# Learned estimates of DFT results for possibly hypothetical materials (not calculations)

Compound	Space group	System	Theory	Ionization energy [eV]
(001)-oriented monoclinic V$_3$AlO$_9$ surface	#15	from the bulk band edges	ML-HSE06	9.03
(110)-oriented orthorhombic EuBa$_2$B$_6$O$_{12}$ surface	#36	from the bulk band edges	ML-r²SCAN	2.20
(111)-oriented orthorhombic Ga$_3$MnO$_6$ surface	#73	from the bulk band edges	ML-r2SCAN+U	6.41
(001)-oriented monoclinic InCaAgF$_6$ surface	#15	from the bulk band edges	ML-HSE06	7.38
(102)-oriented tetragonal InMg$_2$AgS$_4$ surface	#121	from the bulk band edges	ML-r²SCAN	6.26
(001)-oriented monoclinic Y$_2$O$_4$ surface	#12	from the bulk band edges	ML-HSE06	6.58
(31-2)-oriented monoclinic CrCuF$_5$ surface	#12	from the bulk band edges	ML-r²SCAN	7.35
(110)-oriented orthorhombic NaNH$_2$SO$_3$ surface	#57	from the bulk band edges	ML-r²SCAN	7.24
(001)-oriented orthorhombic Al$_2$BaB$_2$O$_7$ surface	#63	from the bulk band edges	ML-r²SCAN	6.39
Li4ZnAlAs3	Cm	(001) surface, from the bulk band edges	ML-HSE06	3.78
(010)-oriented orthorhombic Sr$_2$SiSe$_2$S$_2$ surface	#40	from the bulk band edges	ML-r2SCAN+rVV10	4.40
monoclinic barium tellurite (BaTeO$_3$)	#11	(10-1) face, from the bulk band edges	ML-r²SCAN	5.59
(20-1)-oriented monoclinic MnCsS$_2$ surface	#12	from the bulk band edges	ML-HSE06	4.25
tetragonal strontium gallate (SrGa$_2$O$_4$)	#122	(110) face, from the bulk band edges	ML-HSE06	7.59
(110)-oriented cubic ordered Hg$_{0.75}$Mg$_{0.25}$S surface	#215	from the bulk band edges	ML-HSE06	6.52
(110)-oriented tetragonal MnCd$_4$Se$_5$ surface	#82	from the bulk band edges	ML-HSE06	6.32